Estimated by a model fitted to DFT

* Hf3AlN(010) (Cmcm) deposited on Ni3P(101) (I-4): surrogate r²SCAN+rVV10 work of interfacial separation 4.7 J/m²